Estimated by a model fitted to DFT

When the P_La-N_i complex in hexagonal La2O3 is calculated with estimated HSE06 (remark: shallow levels aren't counted), the transition level for +5/+4 relative to the VBM is 1.4 eV.

When Cd substituting for Sn paired with the Si_Sn substitutional defect at nearest-neighbour distance in rutile SnO2 [P42/mnm] is calculated with estimated HSE06, the binding energy of the complex formed via Cd_Sn(0) + Si_Sn(+1) → Cd_Sn–Si_Sn(+1) is 0.9 eV.

When the Cr interstitial with charge +2 in θ-Al2O3 is calculated with ML-predicted r2SCAN, the diffusion barrier is 0.72 eV.

We ran surrogate HSE06 on one N atom in place of a host O atom next to C occupying one O site in bixbyite Y2O3 (remark: shallow levels aren't counted) and found that its E(0/-1) − E_VBM is 3.99 eV.

We ran estimated HSE06 on a complex of yttrium on the indium site and a F_i interstitial in CuAu-I ordered InGaAs2 [P-4m2] (an ordered alloy) and found that its binding energy of the +1 complex is 0.33 eV.

We ran ML-predicted HSE06 on C on O's site next to a vacancy of Ge in quartz-type GeO2 (remark: shallow levels aren't counted) and found that its transition level above valence band (+3/+2) is 1.87 eV.

We ran ML-predicted r2SCAN on Mo substituting Zr and migrating via a Zr vacancy in the -2 charge state in ZrO2 [P21/c] (monoclinic) and found that its migration barrier is 3.08 eV.

When a complex of Ca substituting for C and an extra K atom between lattice sites at nearest-neighbour separation in diamond is calculated with ML-estimated HSE06 (remark: shallow levels aren't counted), the 0/-1 level, VBM-referenced is 2.52 eV.